# Values estimated by a neural network for known or invented materials (not simulated directly)

Calculations on interstitial hydrogen in PtF4 (platinum tetrafluoride) in #43 (Δμ at the growth limit of lowest defect ΔHf) with ML-r²SCAN with HSE06 band edges (remark: further charges may be stable) yield a formation energy with Fermi level in mid gap of 0.61 eV. Calculations on interstitial hydrogen in ScTiRh2SbTe in #115 with an ML model of the study of a defect (r²SCAN, against HSE06's band edges) (remark: further charges may be stable) yield a defect's formation energy in mid-gap, under the growth that favours it of 1.73 eV. Calculations on a tellurium monovacancy in Zn3HgTe4 in #215 (Δμ at the growth limit of lowest defect ΔHf) with ML-r²SCAN with HSE06 band edges (remark: further charges may be stable) yield a formation energy with Fermi level in mid gap of 1.94 eV. With ML-r²SCAN with HSE06 band edges, we obtain for tungsten on the silicon site in β-silicon triboride (Δμ at the growth limit of lowest defect ΔHf) (remark: further charges may be stable) a formation energy with Fermi level in mid gap of 3.46 eV. Calculations on chromium on the vanadium site in Ta7V7MoPoO40 in #8 with an ML model of the study of a defect (r²SCAN+rVV10, against HSE06's band edges, with one trapped carrier's self-interaction removed) (remark: further charges may be stable) yield a defect's formation energy in mid-gap, under the growth that favours it of 0.36 eV. With ML-r²SCAN with HSE06 band edges, we obtain for tin on the tantalum site in Sr2TaN3 in #15 (Δμ at the growth limit of lowest defect ΔHf) (remark: further charges may be stable) a formation energy with Fermi level in mid gap of 1.43 eV. Calculations on interstitial hydrogen in In3GaAs4 in #215 with an ML model of the study of a defect (r²SCAN+rVV10, against HSE06's band edges) (remark: further charges may be stable) yield a defect's formation energy in mid-gap, under the growth that favours it of 1.52 eV. With ML-r²SCAN with HSE06 band edges, we obtain for C on N's site in AlN in P63mc (in the growth that favours it most) (remark: further charges may be stable) a formation energy with Fermi level in mid gap of 1.35 eV. With ML-r²SCAN with HSE06 band edges, we obtain for radium on the magnesium site in BaMg(CO3)2 (barium magnesium carbonate) in #167 (Δμ at the growth limit of lowest defect ΔHf) (remark: further charges may be stable) a formation energy with Fermi level in mid gap of 2.42 eV. Calculations on barium on the potassium site in KGaTi2O6 in #63 (Δμ at the growth limit of lowest defect ΔHf) with ML-r²SCAN with HSE06 band edges (remark: further charges may be stable) yield a formation energy with Fermi level in mid gap of -0.96 eV. Calculations on a cadmium interstitial in Fr2Cd2Te2S in #12 with an ML model of the study of a defect (r²SCAN+rVV10, against HSE06's band edges) (remark: further charges may be stable) yield a defect's formation energy in mid-gap, under the growth that favours it of 1.34 eV. With ML-r²SCAN with HSE06 band edges, we obtain for a cadmium-on-zinc antisite in Cd2ZnSe3 in #9 (Δμ at the growth limit of lowest defect ΔHf) (remark: further charges may be stable) a formation energy with Fermi level in mid gap of 0.01 eV. Calculations on interstitial hydrogen in InAl2As3 in #9 (Δμ at the growth limit of lowest defect ΔHf) with ML-r²SCAN+rVV10 with HSE06 band edges (remark: further charges may be stable) yield a formation energy with Fermi level in mid gap of 1.93 eV. Calculations on silicon on the nitrogen site in Zr2ON2 in #1 (Δμ at the growth limit of lowest defect ΔHf) with ML-r²SCAN with HSE06 band edges (remark: further charges may be stable) yield a formation energy with Fermi level in mid gap of 4.39 eV. With ML-r²SCAN with HSE06 band edges, we obtain for interstitial hydrogen in GaVO4 (gallium vanadate) in #63 (Δμ at the growth limit of lowest defect ΔHf) (remark: further charges may be stable) a formation energy with Fermi level in mid gap of 0.24 eV. With ML-r²SCAN with HSE06 band edges, we obtain for an oxygen monovacancy in Ba6HfO8 in #225 (Δμ at the growth limit of lowest defect ΔHf) (remark: further charges may be stable) a formation energy with Fermi level in mid gap of -1.52 eV. Calculations on Se on Ge's site in Ge2SeS in Pmc21 (in the growth that favours it most) with ML-r²SCAN+rVV10 with HSE06 band edges (remark: further charges may be stable) yield a formation energy with Fermi level in mid gap of 1.77 eV. With an ML model of the study of a defect (r²SCAN, against HSE06's band edges), we obtain for interstitial carbon in Sr4Sn4O11 in #1 (remark: further charges may be stable) a defect's formation energy in mid-gap, under the growth that favours it of 4.20 eV. Calculations on a barium-on-indium antisite in Ba3InSe4Br in #140 (Δμ at the growth limit of lowest defect ΔHf) with ML-r²SCAN+rVV10 with HSE06 band edges (remark: further charges may be stable) yield a formation energy with Fermi level in mid gap of 2.70 eV. With ML-r²SCAN+rVV10 with HSE06 band edges, we obtain for a fluorine interstitial in SrSb2F12 in #2 (Δμ at the growth limit of lowest defect ΔHf) (remark: further charges may be stable) a formation energy with Fermi level in mid gap of 1.80 eV. With ML-r²SCAN with HSE06 band edges, we obtain for Ni on Sr's site in SrGaAlS4 in P4/nbm (in the growth that favours it most) (remark: further charges may be stable) a formation energy with Fermi level in mid gap of 1.51 eV. Calculations on nickel on the iron site in FeVO4 (iron vanadate) in #88 (Δμ at the growth limit of lowest defect ΔHf) with ML-r²SCAN with HSE06 band edges (remark: further charges may be stable) yield a formation energy with Fermi level in mid gap of 1.09 eV. With ML-r²SCAN with HSE06 band edges, we obtain for holmium on the aluminum site in Al2TiO5 (aluminum titanate) in #63 (Δμ at the growth limit of lowest defect ΔHf) (remark: further charges may be stable) a formation energy with Fermi level in mid gap of 2.09 eV. Calculations on F vacancy in Ca5MgWO6F6 in P1 (in the growth that favours it most) with ML-r²SCAN with HSE06 band edges (remark: further charges may be stable) yield a formation energy with Fermi level in mid gap of -0.22 eV. Calculations on Se on N's site in Mg2NbN3 in C2/c (in the growth that favours it most) with ML-r²SCAN with HSE06 band edges (remark: further charges may be stable) yield a formation energy with Fermi level in mid gap of 2.38 eV. With ML-r²SCAN+rVV10 with HSE06 band edges, we obtain for a gallium-on-tellurium antisite in chalcopyrite silver gallium telluride (Δμ at the growth limit of lowest defect ΔHf) (remark: further charges may be stable) a formation energy with Fermi level in mid gap of 2.09 eV. Calculations on Al on O's site in CuAlO2 in P-4m2 (in the growth that favours it most) with ML-r²SCAN with HSE06 band edges (remark: further charges may be stable) yield a formation energy with Fermi level in mid gap of 7.70 eV. Calculations on manganese on the lithium site in Li3PO4 (lithium phosphate) in #31 (Δμ at the growth limit of lowest defect ΔHf) with ML-r²SCAN with HSE06 band edges (remark: further charges may be stable) yield a formation energy with Fermi level in mid gap of 0.77 eV. Calculations on an oxygen monovacancy in BaCaO3 in #194 (Δμ at the growth limit of lowest defect ΔHf) with ML-r²SCAN with HSE06 band edges (remark: further charges may be stable) yield a formation energy with Fermi level in mid gap of 0.24 eV. Calculations on nickel on the protactinium site in InPa3N6 in #36 (Δμ at the growth limit of lowest defect ΔHf) with ML-r²SCAN with HSE06 band edges (remark: further charges may be stable) yield a formation energy with Fermi level in mid gap of 3.90 eV. With ML-r²SCAN+rVV10 with HSE06 band edges, we obtain for interstitial cobalt in Te2S in #146 (Δμ at the growth limit of lowest defect ΔHf) (remark: further charges may be stable) a formation energy with Fermi level in mid gap of 1.44 eV. With ML-r²SCAN with HSE06 band edges, we obtain for a magnesium-on-phosphorus antisite in Mg3Si6P8 in #212 (Δμ at the growth limit of lowest defect ΔHf) (remark: further charges may be stable) a formation energy with Fermi level in mid gap of 2.75 eV.